formula	method	remark	result
RuO2(110) (P4_2/mnm) deposited on CdGeAs2(100) (I-42d)	ML-r2SCAN+rVV10	this method failed a lab check	separation work 1.4 J/m²
Al0.6875Ga0.3125Sb/In0.8125Ga0.1875As on GaSb(001)	ML-HSE06 + SOC	this method failed a lab check	conduction band offset ΔEc (positive if lower in Al0.6875Ga0.3125Sb) -1.4 eV
InP with a La0.6Si0.4O1.7 overlayer	ML-r2SCAN with hybrid band edges	a learned potential made the glass; this method failed a lab check	conduction band offset ΔEc (positive if lower in InP) 3.2 eV
SrHfO3/KTa0.5Nb0.5O3 on Sr0.5Pb0.5Hf0.75Ti0.25O3(001)	an ML model of a dielectric-dependent hybrid + SOC	this method failed a lab check	conduction band offset ΔEc (positive if lower in SrHfO3) -2.8 eV